All results below come from a machine-learned surrogate that estimates what the named method would give; none is a calculation or measurement. Some random noise has been added.

The surrogate HSE06 value of the binding energy (neutral defects, > 0 is attractive) for a vacancy of Si next to Re on Ge's site in zinc-blende SiGe (F-43m, an ordered alloy) is about 1.70 eV.
Surrogate HSE06 | an Y dopant on a Ge site adjacent to a F dopant on a Ge site in zinc-blende SiGe (ordered alloy structure) | complex binding energy (neutral defects, > 0 is attractive) | about 3.4 eV
System: Ru at an interstitial site next to a substitutional Na atom (Ru<sub>i</sub>–Na<sub>Si</sub>) in elemental silicon-I; functional: surrogate HSE06; association energy (positive = bound) for neutral defects: about 2.7 eV.
Q: What is the surrogate HSE06 neutral-interstitial binding energy for W at an interstitial site added to a monovacancy with three Se substituted in its first shell in diamond-cubic Ge? A: 1.9 eV.
Evaluating the binding energy (energy released on pairing) for neutral pair from neutral constituents for the B_Ge–Fe_Ge pair in zinc blende Si0.5Ge0.5 (atomically ordered alloy) with surrogate HSE06 gives 0.1 eV.
For the N-C pair (N(Si)–Cᵢ) in Si (silicon), the surrogate HSE06 binding energy (positive if they attract) (between neutral defects) is 3.0 eV.
We report the surrogate HSE06 binding energy (positive means attraction) for neutral defects for a substitutional Ru atom adjacent to Fe in an interstitial position in α-germanium as about 1.4 eV.
Turning to the Hf interstitial attached to the BiV cluster in germanium, the surrogate HSE06 neutral-interstitial binding energy amounts to 2.7 eV.
The surrogate HSE06 data give the trapping energy (energy released when the neutral cluster binds one more neutral interstitial) for the defect in diamond cubic Si (Fd-3m) made by adding the C_i defect to a vacancy with three P on neighbouring lattice sites as about 2.8 eV.
The surrogate HSE06 number for the total cluster binding energy of the BPV cluster in diamond cubic Si (remark: all defects neutral) is 2.40 eV.
Entry for a substitutional Co impurity at the Ge site neighboring interstitial Pt (Co$_{\mathrm{Ge}}$–Pt$_{\mathrm{i}}$) in zinc-blende Si$_{0.5}$Ge$_{0.5}$ (an ordered alloy): surrogate HSE06 binding energy (positive if they attract) (between neutral defects) = 1.7 eV.
